Machine-learning estimates, not calculations

{"compound": "film of Fm-3m Rb2Se(111) on Cmc2_1 Mg2PN3(100)", "method": "estimated r²SCAN+rVV10", "interfacial work of separation [J m-2]": 0.38}